Estimated by a model fitted to DFT

| Formula | Theory | Remark | Result |
|---|---|---|---|
| chalcopyrite CuBS2(101)/hexagonal ScAl3C3(0001) junction | estimated r2SCAN+rVV10 | - | work per unit area to separate the interface into two free surfaces 2.5 J m-2 |
| tetragonal BaMoO4(112)/rhombohedral AlF3(01-12) junction | estimated r2SCAN+rVV10 | - | work per unit area to separate the interface into two free surfaces 1.03 J m-2 |
| Cmcm CrB(111) on P4/mmm TiAlN2(110) [rock salt (100)] | estimated r2SCAN+rVV10 | - | work per unit area to separate the interface into two free surfaces 2.19 J m-2 |
| tetragonal FeGa3(111)/orthorhombic PbCl2(001) junction | estimated r2SCAN+rVV10 | - | work per unit area to separate the interface into two free surfaces 0.74 J m-2 |
| tetragonal ThOS(001)/antifluorite Li2O(111) junction | estimated r2SCAN+rVV10 | - | work per unit area to separate the interface into two free surfaces 0.3 J m-2 |
| fcc Rh(110)/β-Mo2N(101) junction | estimated r2SCAN+rVV10 | - | work per unit area to separate the interface into two free surfaces 5.61 J m-2 |
| rhombohedral Bi(0001)/tetragonal CoPt(001) junction | estimated r2SCAN+rVV10 | - | work per unit area to separate the interface into two free surfaces 2.26 J m-2 |
| Fddd TiGe2(111) on R-3 Pd20Te7(11-20) | estimated r2SCAN+rVV10 | - | work per unit area to separate the interface into two free surfaces 2.45 J m-2 |
| Heusler Co2FeSi(100)/cubic KTaO3(100) junction | estimated r2SCAN+rVV10 | this method failed a lab check: work of separation | work per unit area to separate the interface into two free surfaces 1.51 J m-2 |
| Ag(111)–C40-structured TaSi2(10−11) interface | estimated r2SCAN+rVV10 | this method has passed no lab check, and failed one on pairs that react | reversible work per unit area to separate the interface into two free surfaces 2.29 J m-2 |
| P63/mmc Nd(0001) on R-3m Bi2Se3(0001) | estimated r2SCAN+rVV10 | this method failed a lab check: work of separation | work per unit area to separate the interface into two free surfaces 1.94 J m-2 |
| hexagonal SrPd5(0001)/fcc Au(111) junction | estimated r2SCAN+rVV10 | - | work per unit area to separate the interface into two free surfaces 2.78 J m-2 |
| R-3m Y2C(0001) on P-31m InSiTe3(0001) | estimated r2SCAN+rVV10 | this method failed a lab check: work of separation | work per unit area to separate the interface into two free surfaces 1.91 J m-2 |
| C40 NbGe2(10-10)/hexagonal NbSi2(10-10) junction | estimated r2SCAN+rVV10 | - | work per unit area to separate the interface into two free surfaces 4.61 J m-2 |
| tetragonal Hf3Si2(100)/orthorhombic Mo2C(111) junction | estimated r2SCAN+rVV10 | - | work per unit area to separate the interface into two free surfaces 5.75 J m-2 |
| rhombohedral Ni3S2(10-11)/L10 NbIr(101) junction | estimated r2SCAN+rVV10 | - | work per unit area to separate the interface into two free surfaces 2.69 J m-2 |
| orthorhombic Ru2Si(001)/trigonal ZrS2(0001) junction | estimated r2SCAN+rVV10 | this method failed a lab check: work of separation | work per unit area to separate the interface into two free surfaces 1.27 J m-2 |
| fcc Al(111)/fcc Pt(100) junction | estimated r2SCAN+rVV10 | - | work per unit area to separate the interface into two free surfaces 5.33 J m-2 |
| C15 YNi2(111)/cubic LaMg(111) junction | estimated r2SCAN+rVV10 | - | work per unit area to separate the interface into two free surfaces 2.58 J m-2 |
| cubic AgCl(100)/orthorhombic OsAs2(101) junction | estimated r2SCAN+rVV10 | - | work per unit area to separate the interface into two free surfaces 1 J m-2 |
| cubic CoGa(111)/monoclinic CuAl(001) junction | estimated r2SCAN+rVV10 | - | work per unit area to separate the interface into two free surfaces 3.79 J m-2 |
| γ′-Cu3Al(100)/rhombohedral FeBO3(10-11) junction | estimated r2SCAN+rVV10 | this method failed a lab check: work of separation | work per unit area to separate the interface into two free surfaces 1.69 J m-2 |
| orthorhombic HfSi2(010)/orthorhombic NbB(111) junction | estimated r2SCAN+rVV10 | - | work per unit area to separate the interface into two free surfaces 4.48 J m-2 |
| tetragonal MoSi2(001)/orthorhombic Te2SO7(010) junction | estimated r2SCAN+rVV10 | this method failed a lab check: work of separation | work per unit area to separate the interface into two free surfaces 1.01 J m-2 |